Machine-learning estimates, not calculations

Task: estimate the surrogate r²SCAN+rVV10 result for orthorhombic HfSi(110) on trigonal Mg3Nb6O11(11-20) (remark: this method failed a lab check: work of separation).
Answer: work of interfacial separation 1.9 J/m2

Q: What does surrogate r²SCAN+rVV10 give for fcc Pb(111) on tetragonal FeGa3(101) (remark: this method failed a lab check: work of separation)?
A: The work of interfacial separation is 1.6 J/m2.

Q: What does surrogate r²SCAN+rVV10 give for cubic LaRh2(111) on hexagonal Re(10-11)?
A: The work of interfacial separation is 3.6 J/m2.

Q: What does surrogate r²SCAN+rVV10 give for cubic NbO(100) on orthorhombic PtGeSe(010) (remark: this method failed a lab check: work of separation)?
A: The work of interfacial separation is 2.6 J/m2.

Q: What does surrogate r²SCAN+rVV10 give for tetragonal V5Si3(101) on hexagonal GaN(10-10) (remark: this method failed a lab check: work of separation)?
A: The work of interfacial separation is 2.9 J/m2.

Q: What does surrogate r²SCAN+rVV10 give for M'-GdTaO4(001) on rock-salt TmN(100)?
A: The work of interfacial separation is 1.2 J/m2.

Q: What does surrogate r²SCAN+rVV10 give for orthorhombic CoB(001) on AlB2-type YSi2(10-11)?
A: The work of interfacial separation is 3.5 J/m2.

Task: estimate the surrogate r²SCAN+rVV10 result for rhombohedral NiS(11-20) on rock-salt TbAs(100).
Answer: work of interfacial separation 1.3 J/m2

Task: estimate the surrogate r²SCAN+rVV10 result for cubic Sr3SnO(110) on CsCl-type NdHg(100).
Answer: work of interfacial separation 1.4 J/m2

Q: What does surrogate r²SCAN+rVV10 give for R-3c Ni3C(11-23) on P63/mcm Ti5Si3(10-10)?
A: The work of interfacial separation is 5.1 J/m2.

Task: estimate the surrogate r²SCAN+rVV10 result for orthorhombic CoB(110) on tetragonal Ta2Si(101).
Answer: work of interfacial separation 5.2 J/m2

Task: estimate the surrogate r²SCAN+rVV10 result for a Re(0001)/MoSi-ended A15-type Mo3Si(001) stack (remark: this method has passed no lab check, and failed one on pairs that react).
Answer: work of separation (WoS) 4.9 J/m2

Task: estimate the surrogate r²SCAN+rVV10 result for cubic ScPtSb(100) on tetragonal BiOCl(001).
Answer: work of interfacial separation 0.5 J/m2

Q: What does surrogate r²SCAN+rVV10 give for Fd-3m LaRh2(111) on Fm-3m Yb(100)?
A: The work of interfacial separation is 2.1 J/m2.

Task: estimate the surrogate r²SCAN+rVV10 result for cubic LuMg(110) on tetragonal ZnF2(110) (remark: this method failed a lab check: work of separation).
Answer: work of interfacial separation 3.2 J/m2

Q: What does surrogate r²SCAN+rVV10 give for R-3m B6P(0001) on P42/nmc HfO2(101)?
A: The work of interfacial separation is 2.3 J/m2.